Estimated by a model fitted to DFT

Q: What does ML-estimated r2SCAN+rVV10 give for the cubic Th (111)/tetragonal TiAl (110) interface?
A: The work of separation is 2.55 J/m^2.

Task: estimate the ML-estimated r2SCAN+rVV10 result for the cubic TiPtGe (110)/cubic GaAs (110) interface.
Answer: work of separation 2.45 J/m^2

Q: What does ML-estimated r2SCAN+rVV10 give for the cubic Ni (100)/InSe (0001) (P-6m2) interface (remark: this method failed a lab check: work of separation)?
A: The work of separation is 1.31 J/m^2.

Task: estimate the ML-estimated r2SCAN+rVV10 result for the hexagonal Re (10-10)/orthorhombic PdS<sub>2</sub> (001) interface (remark: this method failed a lab check: work of separation).
Answer: work of separation 2.41 J/m^2